- orthorhombic Nb2Zn2Si6NiMo4 (space group No. 58): ML-r2SCAN meta-GGA average interband contribution to Im(ε) in the 800–2500 nm range 31.6
- tetragonal erbium platinum silicide ErPt2Si2 (space group No. 139): ML-r2SCAN meta-GGA average interband contribution to Im(ε) in the 800–2500 nm range 28.1
- tetragonal strontium nickel silver nitride Sr2NiAgN (space group No. 123): ML-r2SCAN meta-GGA average interband contribution to Im(ε) in the 800–2500 nm range 15.1
- rhombohedral Mg6Zr9Sn2Pd12Pt3 (space group No. 160): ML-r2SCAN meta-GGA average interband contribution to Im(ε) in the 800–2500 nm range 38.1
- orthorhombic Ba2In3Sn3 intermetallic (space group No. 47): ML-r2SCAN meta-GGA average interband contribution to Im(ε) in the 800–2500 nm range 49.5
- ScRh2Zr (space group Imm2): ML-r2SCAN meta-GGA average interband contribution to Im(ε) in the 800–2500 nm range 31.7
- orthorhombic SnAu2Zn3 intermetallic (space group No. 71): ML-r2SCAN meta-GGA average interband contribution to Im(ε) in the 800–2500 nm range 58.2
- Sc6PtTe5 (space group C2/m): ML-r²SCAN+rVV10 average interband contribution to Im(ε) in the 800–2500 nm range 16.6